Estimated by a model fitted to DFT

Task: estimate the ML-HSE06 result for a complex of substitutional palladium on the silicon sublattice and a carbon interstitial in silicon.
Answer: charge-conserving binding energy for Pd_Si(0) + C_i(0) → Pd_Si–C_i(0) 1.6 eV

Task: estimate the ML-estimated HSE06 result for a nearest-neighbor pair of a La vacancy and a Zn_La substitution in hexagonal La2O3 (P-3m1).
Answer: complex binding energy, Zn_La(0) + v_La(0) → Zn_La–v_La(0) 0.89 eV